Machine-learning estimates, not calculations

Compound	Method	Remark	W_sep [J m⁻²]
hexagonal YCu5 (10-10)/fcc Au (111) interface	ML-r²SCAN+rVV10	-	3.11
Cmc21 Rb2Se3(110) on P-3m1 CaI2(0001)	ML-r²SCAN+rVV10	-	0.16
cubic YPd3 (111)/monoclinic MoO2 (10-1) interface	ML-r²SCAN+rVV10	-	2.04
I4/mmm Pa(110) on P-3m1 SrZn2As2(0001)	ML-r²SCAN+rVV10	this method failed a lab check: work of separation	2.27